Surrogate-model predictions (not first-principles results)

ML-r2SCAN meta-GGA predicts that the (102) surface of SrAl3Gd2ScHfO12 (space group P21) has a specific surface energy of 1.55 J/m^2.

ML-r2SCAN meta-GGA gives Tb₃SbO₇(023) surface (space group Cmcm) a specific surface energy of 1.25 J/m^2.

ML-r2SCAN+U predicts that DyCuO₃(201) surface (space group P2₁2₁2₁) has a specific surface energy of 1.19 J/m^2.

ML-r2SCAN meta-GGA predicts that LiIn(SeO₄)₂(010) surface (space group C2/m) has a specific surface energy of 0.46 J/m^2.

ML-r2SCAN+rVV10 predicts that CsCd₃P(102) surface (space group I4mm) has a specific surface energy of 0.48 J/m^2.

ML-r2SCAN meta-GGA predicts that CaAu₄Ga₂(211) surface (space group I4/mmm) has a specific surface energy of 0.75 J/m^2.

ML-r2SCAN+rVV10 gives Sr₅Zr₃Bi₃O₂(10-14) surface (space group R3m) a specific surface energy of 0.73 J/m^2.

ML-r2SCAN meta-GGA gives the (111) surface of GePtAl (space group F-43m) a specific surface energy of 1.07 J/m^2.

ML-r2SCAN meta-GGA gives V₅AsSi₂(111) surface (space group I4/mcm) a specific surface energy of 2.38 J/m^2.

ML-r2SCAN meta-GGA gives Sr₁₆Sn₇WO₃₂(110) surface (space group P2/m) a specific surface energy of 0.93 J/m^2.

ML-r2SCAN meta-GGA gives V₄Si₂CN(0001) surface (space group P-3m1) a specific surface energy of 2.59 J/m^2.

ML-r2SCAN meta-GGA gives AlSn₈Ti₇F₄₈(10-10) surface (space group R-3) a specific surface energy of 0.16 J/m^2.